Within ML-r²SCAN+rVV10 with HSE06 band edges, P63/mmc Ru(10-10) on F-43m BAs(110) (remark: this method failed a lab check) is found to have a Schottky barrier Φ_n of 1.28 eV.

Within ML-r²SCAN, K1 La1 P2 S6 (space group P-1) is found to have a compression modulus of 23.7 GPa.

Hf2 N3 Na1 (space group Cmc2_1) was studied in ML-r²SCAN, quasi-harmonic to first order, where its r²SCAN orientation-averaged coefficient of linear thermal expansion at 300 K equals 5.1 ppm/K.

Within ML-r²SCAN+rVV10, TaRu(101)/potassium chloride (100) (remark: this method failed a lab check) is found to have an ideal work of separation of 0.57 J/m^2.

Within an ML model of a learned potential, Si0.5Mg0.42Ti0.08O1.58 glass is found to have a density of 2.62 g cm⁻³.

Within ML-r²SCAN, Ag1 Ti1 Zr4 (space group P4/mmm) is found to have a heat of formation of 0.00 eV per atom.

AcAl3Zn3Pt18Au3 (space group P4/mmm) was studied in ML-r²SCAN, where its shear modulus equals 61 GPa.

LiC(011)/lithium phosphate (101) was studied in ML-r²SCAN+rVV10 (remark: this method failed a lab check), where its ideal work of separation equals 0.73 J/m^2.

Within ML-r²SCAN, C-type Lu2Si2O7 is found to have a compression modulus of 160 GPa.

Within ML-r²SCAN, Al1 B8 Fe5 (space group R-3m) is found to have a ρ(300 K) of 48 uOhm cm.

Within ML-r²SCAN with HSE06 band edges, interstitial P in SrGe2P2 (space group P42mc) (in the growth that favours it most) (remark: further charges may be stable) is found to have a defect formation energy at mid-gap of 1.59 eV.

Within ML-r²SCAN, Ca1 F1 Gd1 O4 Si1 (space group C2/c) is found to have a heat of formation of -3.60 eV per atom.

A (012) slab of Fe4 Gd1 Ni1 (space group Pmma) was studied in ML-r²SCAN, where its γ_surf equals 1.97 J/m^2.

Ba4 Be2 Cl2 H6 I1 K1 O18 Zr2 (space group P4_2nm) was studied in ML-r²SCAN, where its static ε_r equals 11.8.

Within an ML model of the study of adsorption in HSE06+D4 (starting from r²SCAN+rVV10's structures), a (103) slab of Ag1 In1 Se4 Si1 (space group I-4) is found to have a HSE06-D4 adsorption energy of CO of -0.53 eV.

the strontium stannate/LaAlxSc1−xO3 (x = 0.25) interface, strained to BiScO3 (001) was studied in an ML model of a dielectric-dependent hybrid with spin–orbit coupling (remark: this method failed a lab check), where its valence band discontinuity ΔE_v (positive if higher in SrSnO3) equals -0.69 eV.